Task: estimate the ML-r²SCAN+rVV10 with HSE06 band edges result for P42/mmc PtS(110) on P4/nmm ThOTe(001).
Answer: conduction offset (film less substrate) 1.07 eV

Task: estimate the ML-r²SCAN+rVV10 with HSE06 band edges result for Pnma PbBr2(100) on P4mm BaTiO3(100).
Answer: conduction offset (film less substrate) 0.67 eV

Q: What does ML-r²SCAN+rVV10 with HSE06 band edges give for CaO (100)/SrS (100)?
A: The conduction offset (film less substrate) is 1.37 eV.

Task: estimate the ML-r²SCAN+rVV10 with HSE06 band edges result for Pm-3m KZnF3(100) on I4/m XeIF7(001).
Answer: conduction offset (film less substrate) 4.02 eV

Task: estimate the ML-r²SCAN+rVV10 with HSE06 band edges result for R-3c CaCO3(10-11) on P-4m2 InGaP2(001) [zincblende (100)].
Answer: conduction offset (film less substrate) 2.25 eV

Q: What does ML-r²SCAN+rVV10 with HSE06 band edges give for Fm-3m ThO2(111) on R-3m NaHoS2(0001) (remark: 4f levels left out)?
A: The conduction offset (film less substrate) is 0.40 eV.

Task: estimate the ML-r²SCAN+rVV10 with HSE06 band edges result for FeP2 (010)/ZnP2 (001).
Answer: conduction offset (film less substrate) -0.69 eV

Task: estimate the ML-r²SCAN+rVV10 with HSE06 band edges result for Sr2PdO3 (001)/AlP (100).
Answer: conduction offset (film less substrate) -0.98 eV